Estimates, from a fitted model

Columns: ML-estimated mean atomic volume [Å³]; ML-estimated shear modulus [GPa]; ML-estimated formation enthalpy [eV/atom]; ML-estimated Debye temperature [kelvin]
AsH5PdC2S3 (Cc), 14.8 6.5 -0.06 200
O₄H₃NSCl₂, 14.3 5.6 -0.67 220
K2NaVS4, 26 8.3 -1.24 220
K14SiH24Ge4Br3, 18.6 9.7 -0.48 260
CrNa5C4O8, 13.4 19.4 -1.64 380
BaLiInSe3, 28 19.4 -1.47 210
Co₃ScP₂, 12.2 101 -0.88 520
HoMg₀.₃Zn₂.₇, 18.9 42.0 -0.39 300
Gd2CuAgSe4, 23 25.7 -1.36 210
TiPrSi, 22 42.5 -0.68 320
BaSr₀.₉Cu₀.₁AlF₇, 13.9 30.1 -4.01 350
Bi₂Mn₃Mg₃O₁₀, 12.0 59 -2.16 420
Mn₂H₄C₆S₄Br₅, 19.7 6.8 -0.20 170
Na₂Zn₀.₅Cd₀.₅Sn, 27 14.6 -0.22 210
B₃Pd (Pm3̄m), 9.1 85 0.00 530
SnAs₀.₂₅P₀.₇₅HO₃, 14.4 14.7 -1.63 250